{"compound": "Gd1 Ir3", "space_group": "No. 221", "method": "ML-r2SCAN", "Young's modulus [GPa]": 241}
{"compound": "F6 Mn1 Sn1 Zn1", "space_group": "No. 5", "method": "ML-r2SCAN+U and HSE06", "largest longitudinal g [mV m/N]": 144}